Estimates for ideal, clean interfaces

crystal & theory & remark & interface separation energy [J/m^2] \\
\hline
orthorhombic NiSi(111)/cubic ErSb(100) & ML-predicted r²SCAN+rVV10 & - & 2 \\
Pm-3m TmAu(111) on R-3m MoB2(10-14) & ML-predicted r²SCAN+rVV10 & - & 2.8 \\
monoclinic Ni$_3$Sn$_4$(20-1)/cubic MgTe$_2$(110) & ML-predicted r²SCAN+rVV10 & this method failed a lab check: work of separation & 1.4 \\
Fm-3m PtIn2(111) on Pm-3m NdB6(111) & ML-predicted r²SCAN+rVV10 & - & 1.1 \\
orthorhombic BaSiN$_2$(010)/hexagonal Si$_3$N$_4$(10-10) & ML-predicted r²SCAN+rVV10 & - & 2.2 \\
trigonal Ag$_2$F(01-11)/cubic ZnTe(110) & ML-predicted r²SCAN+rVV10 & this method failed a lab check: work of separation & 0.9 \\
tetragonal CuAlSe$_2$(110)/monoclinic Sr$_2$B$_2$O$_5$(001) & ML-predicted r²SCAN+rVV10 & - & 1.1 \\
cubic YB$_{12}$(111)/cubic InSb(110) & ML-predicted r²SCAN+rVV10 & this method failed a lab check: work of separation & 1.6 \\